Estimated by a model fitted to DFT

Pnma TiSi (110) on top of Pm$\bar{3}$m K$_3$OI (100) by surrogate r²SCAN+rVV10 (remark: this method failed a lab check: work of separation) → separation work 1.7 J/m2
P6$_3$/mmc InGaO$_3$ (0001) on top of Pm$\bar{3}$m KTaO$_3$ (100) by surrogate r²SCAN+rVV10 → separation work 1.1 J/m2